# Approximate values from a learned model for materials that may not exist

* Ba2Ce2Cu2Br13N7 in P-1: ML-r²SCAN and r²SCAN+rVV10 electronic permittivity 4.50
* RbBaMnO4 in Pnma: ML-r²SCAN+U and HSE06 electronic permittivity 3.28
* GeBr in R-3m, rhombohedral: ML-r2SCAN electronic permittivity 7.27
* CoSb2F12 in P-1: ML-HSE06 electronic permittivity 2.18
* TaV3O10 in I4/mmm: ML-r2SCAN electronic permittivity 6.18
* V2Mo2O11 in R-3m, rhombohedral: ML-r2SCAN electronic permittivity by r2SCAN 7.22
* Ag2MnGeSe4 in Pmn2_1, orthorhombic: ML-r2SCAN electronic permittivity by r2SCAN 7.86
* MgSnTeO6 in P321: ML-r2SCAN electronic permittivity 3.64